Formula; Symmetry; Case; Theory; Remark; Result
BL TaMoS4; -; -; ML-r2SCAN+rVV10; this method failed a lab check; work of separation 0.38 J/m²
CdSiO3; P21/c; (001) surface; ML-r2SCAN; -; ionization potential 6.9 eV
orthorhombic Ga2Mo3O12 (gallium molybdate); Pbcn, no. 60; (100) surface plane; ML-r2SCAN; -; ionization potential 8.5 eV
monoclinic Cu2HgSiTe2S2; C2, no. 5; Cu vacancy; ML-r2SCAN with HSE06 band edges; further charges may be stable; transition level above valence band (0/-1) 0.0 eV
triclinic Sr3CdIn4O10 (strontium cadmium indium oxide); P1, no. 1; at 300 kelvin; ML-r2SCAN; -; isotopically pure lattice thermal conductivity 2.5 W/(m K)
orthorhombic Mn2Si2O7; Cmcm, no. 63; -; ML-r2SCANh; without LO-TO splitting; highest zone-center phonon frequency 1135 cm⁻¹
tetragonal Cs2KMnH6 (cesium potassium manganese hydride); I4/mmm, no. 139; -; ML-r2SCAN; -; shear modulus 10 GPa
Co(0001) on BaF2(110) (fluorite structure); -; -; ML-r2SCAN+rVV10 with HSE06 band edges; -; electron barrier 3.6 eV